ML-HSE06 predicts that NaCaAlH6 in F-43m has a predicted E_gap of 3.57 eV.
ML-r²SCAN+rVV10 gives a pair of Mg_Bi and Bi_Mg antisite defects in BiMgCa in F-43m, no. 216 (charge: 0) a total energy change on exchanging the positions of two nearby atoms of 1.69 eV.
ML-r²SCAN+rVV10 with HSE06 band edges gives a film of rhombohedral KPrO2(0001) on NaCl-type LiI(100) (remark: 4f levels left out) a barrier height for holes going from KPrO2 to LiI of 3.51 eV.
ML-r2SCAN gives a pair of Si_Ni and Ni_Si antisite defects in Ni2LaSi2 in I4/mmm, no. 139 (charge: 0) a total energy change on exchanging the positions of two nearby atoms of 1.43 eV.
ML-HSE06 + spin-orbit coupling predicts that the Al0.5625Ga0.4375P0.6875Sb0.3125/Ge0.59375Si0.40625 interface (substrate: Si(110)) (remark: this method failed a lab check) has a barrier height for holes going from Al0.5625Ga0.4375P0.6875Sb0.3125 to Si0.40625Ge0.59375 of -0.21 eV.
ML-DD-RSH-CAM predicts that O vacancy in RaAu2O4 in I41/a (remark: further charges may be stable) has a (0/-) CTL above the VBM of 2.72 eV.
ML-r²SCAN0 predicts that ZnGeSiO5 in Pc has an ε(0) of 7.6.
ML-r²SCAN+rVV10 gives Rh(001) on WSi2(110) (molybdenum disilicide structure) (remark: this method failed a lab check) a work of separation of 5.40 J/m^2.